Surrogate-model predictions

Q: What does surrogate HSE06 give for Pt_int, q = 0 in zinc-blende ZnTe?
A: The energy barrier for diffusion (excluding formation) is 0.57 eV.

Task: estimate the surrogate HSE06 result for vacancy-mediated Cd_Ga (V_Ga partner) carrying total charge -4 in GaP [F-43m] (zinc-blende).
Answer: migration barrier 2.05 eV

Task: estimate the estimated r2SCAN result for interstitial P [+1] in YOF (rhombohedral).
Answer: energy barrier for diffusion (excluding formation) 1.24 eV

Q: What does ML-estimated HSE06 give for substitutional As on the Ca sublattice diffusing with a Ca vacancy, q = +1 in fluorite CaF2?
A: The migration energy is 2.37 eV.

Q: What does ML-predicted HSE06 give for interstitial In [+3] in CdTe (zinc-blende)?
A: The activation energy for migration is 1.15 eV.

Q: What does estimated r2SCAN give for Na on the Ga site paired with a Ga vacancy carrying total charge -5 in wurtzite GaN?
A: The diffusion barrier is 2.25 eV.

Q: What does estimated r2SCAN give for Ag in interstitial configuration, q = +2 in zinc-blende GaAs?
A: The energy barrier for diffusion (excluding formation) is 0.59 eV.

Task: estimate the surrogate HSE06 result for Cl_N + V_N complex [+1] in Si2N2O (orthorhombic).
Answer: migration barrier 5 eV

Task: estimate the surrogate HSE06 result for Cu on the La site paired with a La vacancy [-4] in La2O3 [P-3m1] (hexagonal).
Answer: kinetic barrier to long-range diffusion 1.61 eV

Task: estimate the ML-predicted HSE06 result for Cl migration by the vacancy mechanism in AlN [P63mc] (wurtzite, on N's site, paired with a vacancy of N, charge +1).
Answer: migration barrier 5.17 eV

Task: estimate the ML-HSE06 result for interstitial Fe atoms in charge state +4 in rutile SnO2.
Answer: migration barrier 1.31 eV

Q: What does ML-HSE06 give for the interstitial N atom in the +3 charge state in SiC (3C)?
A: The kinetic barrier to long-range diffusion is 2.59 eV.

Q: What does surrogate r2SCAN give for the Pt interstitial, q = +2 in LiTaO3 [R3c] (rhombohedral)?
A: The energy barrier for diffusion (excluding formation) is 1.94 eV.

Task: estimate the ML-estimated r2SCAN result for the interstitial S atom carrying total charge 0 in Cu2O [Pn-3m] (cuprite).
Answer: migration barrier 0.52 eV

Q: What does estimated HSE06 give for Hf_i^+2 in C [Fd-3m] (diamond-cubic)?
A: The migration barrier is 2.85 eV.

Task: estimate the surrogate HSE06 result for vacancy-mediated Ge diffusion in BN [F-43m] (zinc-blende, on B's site, paired with a vacancy of B, charge -2).
Answer: diffusion barrier 3.66 eV

Q: What does ML-estimated r2SCAN give for Be(Hf) diffusing via V(Hf), q = -6 in HfO2 (monoclinic)?
A: The long-range migration barrier is 1.98 eV.

Task: estimate the ML-predicted r2SCAN result for vacancy-assisted Sn on Si sites (with V_Si) [-2] in Si (diamond-cubic).
Answer: rate-limiting migration barrier 1.55 eV

Task: estimate the ML-estimated r2SCAN result for Br migration by the vacancy mechanism in Mo [Im-3m] (bcc, on Mo's site, paired with a vacancy of Mo).
Answer: hopping barrier for long-range diffusion 1.51 eV

Q: What does surrogate r2SCAN give for Sr substituting B and migrating via a B vacancy in the +2 charge state in BAs (zinc-blende)?
A: The hopping barrier for long-range diffusion is 3.76 eV.

Task: estimate the ML-estimated r2SCAN result for vacancy-assisted Li on Al sites (with V_Al) [-5] in zinc-blende AlAs.
Answer: migration barrier 1.7 eV

Task: estimate the estimated r2SCAN result for W migration by the vacancy mechanism in Sc2O3 [Ia-3] (bixbyite, on Sc's site, paired with a vacancy of Sc, charge 0).
Answer: activation energy for migration 3.37 eV

Task: estimate the ML-predicted r2SCAN result for the Te_O–V_O complex in the +1 charge state in zircon, ZrSiO4.
Answer: migration barrier 4 eV

Q: What does estimated r2SCAN give for interstitially diffusing Cl in charge state -1 in MoS2 (bulk 2H)?
A: The activation energy for migration is 0.93 eV.

Q: What does ML-estimated r2SCAN give for the interstitial H atom with charge -1 in ZnO [P63mc] (wurtzite)?
A: The activation energy for migration is 1.02 eV.

Q: What does ML-predicted r2SCAN give for Pt on the Ti site paired with a Ti vacancy in TiC [Fm-3m] (rock-salt)?
A: The energy barrier for diffusion (excluding formation) is 4.49 eV.

Q: What does ML-r2SCAN give for S(i) in charge state 0 in Al2O3 (corundum)?
A: The long-range migration barrier is 1.49 eV.

Task: estimate the ML-predicted r2SCAN result for Au in interstitial configuration in charge state +2 in ZrO2 (tetragonal).
Answer: rate-limiting migration barrier 1.91 eV

Task: estimate the surrogate HSE06 result for interstitially diffusing Br in charge state +1 in WS2 [P63/mmc] (bulk 2H).
Answer: energy barrier for diffusion (excluding formation) 1.25 eV

Q: What does ML-HSE06 give for C migration by the interstitial mechanism in InP [F-43m] (zinc-blende, charge -2)?
A: The migration enthalpy is 1.33 eV.

Q: What does surrogate r2SCAN give for the +1 state of interstitial Ga atoms in garnet Y3Al5O12?
A: The hopping barrier for long-range diffusion is 0.67 eV.

Task: estimate the surrogate HSE06 result for interstitial Sn in the +2 charge state in LaAlO3 [R-3c] (rhombohedral).
Answer: activation energy for migration 1.53 eV